Estimates, from a fitted model

For each compound: ML-estimated mean atomic volume [Å³]; ML-estimated linear thermal expansion coefficient [10⁻⁶ K⁻¹]; ML-estimated bulk modulus [GPa]; ML-estimated energy of formation [eV/at.]; ML-estimated melting point [K]
O$_8$TiW$_3$ = 10.91, 5.9, 230, -2.34, 1941
Ba$_2$N$_2$O$_7$F$_2$ = 14.60, 26.6, 37, -1.70, 856
Co$_4$Gd$_8$Sr$_5$O$_{21}$ = 13.72, 12.0, 130, -3.08, 2090
CuBi$_{0.9}$Pb$_{0.1}$TeO = 19.86, 16.8, 69, -0.63, 1086
Ni$_2$Na$_5$S$_5$ = 20.3, 27.0, 31, -0.98, 1015
TiNa$_2$Ba$_2$As$_6$O$_{20}$ = 14.50, 8.5, 61, -2.03, 1229
Cs3H5Pd = 23.2, 24.9, 12, -0.34, 683
FeGdGe$_2$O$_7$ = 12.24, 7.0, 130, -2.35, 1549
Ce3Rh2F12 = 14.07, 14.3, 80, -3.47, 1369
Ir$_4$InRb$_2$O$_{10}$F = 14.08, 10.6, 120, -1.28, 1424
Sr2Ni3F10 = 13.11, 14.5, 76, -3.02, 1421
PbAl (space group Pm$\bar{3}$m) = 24.4, 21.4, 46, 0.08, 567
CaAgF$_3$ = 14.39, 20.6, 70, -2.93, 1127
Ru$_{0.85}$Fe$_{0.15}$ (space group P6$_3$/mmc) = 13.38, 7.8, 290, 0.03, 2186
W$_5$Mo$_7$Cs$_6$O$_{39}$ = 16.18, 17.2, 50, -2.15, 1151
Ga$_2$BaAs$_2$O$_7$ = 16.62, 9.7, 49, -2.12, 1279